Estimated by a model fitted to DFT

As on Hf's site next to Sc on Hf's site in monoclinic HfO2 in P21/c was studied in ML-predicted DFT-HSE06 (remark: shallow levels aren't counted), where its transition level (-2/-4) above Ev equals 5.06 eV.
Within estimated DFT-HSE06, the Cl(i)–Na(i) center in diamond cubic silicon in Fd-3m is found to have a pairing energy for Cl(i)^{+1} + Na(i)^{+1} → (Cl(i)-Na(i))^{+2} (positive if bound) of -0.06 eV.